Output of a DFT surrogate for materials that may not exist (not simulated directly):

ML-r2SCAN+rVV10 gives orthorhombic Ra2Ca2O(O2)3 (#51) a predicted VBM–CBM gap of 3.16 eV. ML-HSEsol gives triclinic Be7Cd8ZnO8Se8 (#1) a predicted VBM–CBM gap of 1.90 eV. ML-hybrid DFT (HSE06) gives tetragonal Mg30CrScO32 (magnesium chromium scandium oxide) (#123) a predicted VBM–CBM gap of 1.95 eV. ML-r2SCAN with HSE06 band edges predicts that a Sr vacancy defect in orthorhombic distrontium germanide (#62) (growth conditions most conducive to defect formation) (remark: further charges may be stable) has a midgap formation energy of 1.47 eV.